{"compound": "Zr₆ZnNi₄Ge₂Sb₆", "space_group": "P6̄2m", "method": "ML-r2SCAN", "Ranganathan–Ostoja-Starzewski anisotropy index": 0.104}
{"compound": "Ti₂CrAl₃", "space_group": "P6₃/mmc", "method": "ML-r2SCAN", "Ranganathan–Ostoja-Starzewski anisotropy index": 0.043}
{"compound": "Sr₃Ni₂Zn₂", "space_group": "C2/m", "method": "ML-r2SCAN", "Ranganathan–Ostoja-Starzewski anisotropy index": 0.72}
{"compound": "SrBaPbO4", "space_group": "I4mm", "method": "ML-r2SCAN+U", "Ranganathan–Ostoja-Starzewski anisotropy index": 0.237}
{"compound": "Sc₂Fe₃Ge₄", "space_group": "C222₁", "method": "ML-r2SCAN", "Ranganathan–Ostoja-Starzewski anisotropy index": 0.175}
{"compound": "ZnCa₂In₂As₄", "space_group": "C2/m", "method": "ML-r2SCAN+rVV10", "Ranganathan–Ostoja-Starzewski anisotropy index": 1.03}
{"compound": "Sr3Ag2Ge3Pd4S12", "space_group": "C2", "method": "ML-r2SCAN", "Ranganathan–Ostoja-Starzewski anisotropy index": 0.73}
{"compound": "Ta₄Ir₅Bi₅", "space_group": "I4̄", "method": "ML-r2SCAN", "Ranganathan–Ostoja-Starzewski anisotropy index": 0.082}